Estimates, from a fitted model

For each compound: ML-estimated refractive index; ML-estimated thermal conductivity [W/mK]; ML-estimated indentation hardness [GPa]; ML-estimated band gap energy [electronvolts]
MnH4Br2O2 | 1.72 1.4 0.81 5.09
NaHgCl3H4S2 | 1.79 0.60 0.57 3.61
Mg2.85Sr0.15B2O6 | 1.66 5.2 8.1 7.31
SnSb2Se6 | 3.98 1.1 1.01 0.99
GaH12Br3N6 | 1.70 1.5 0.79 4.47
EuAlF6 | 1.42 3.5 4.88 4.96
Na6LiIO7 | 1.66 2.0 2.39 3.35
Tb2SO5 | 1.88 2.6 5.4 5.28